Estimates, from a fitted model

# ML-estimated band gap [eV]; ML-estimated indentation hardness [GPa]
In2TaScO7 | 4.0 9.4
TiHBr | 1.8 2.95
Hg3Br4O | 2.6 0.471
CuY8S3O10 | 2.7 7.7
Rb3Sb1.91Bi0.09Br9 (P-3m1) | 2.4 0.53
LiSb3Pb0.85Ge0.15S6 | 1.6 0.88
Cs8Ge0.9Si0.1Se6 | 2.4 0.76
ZnI0.25Br1.75 | 4.8 0.64
Bi2Mo0.96W0.04O6 | 2.5 3.83
Cu3TaSSe2.7Te0.3 | 2.2 3.18
CdCu2GeSe3.3S0.7 | 1.4 2.63
CsAlTi2O6 (I41/acd) | 3.6 9.3
K6Si8O19 | 7.0 4.76
Nd0.7Co1.3P2S6 | 2.0 2.69
PS3N2F15 | 6.1 1.05
Co2SiO3.2Zr0.8 | 1.6 11.4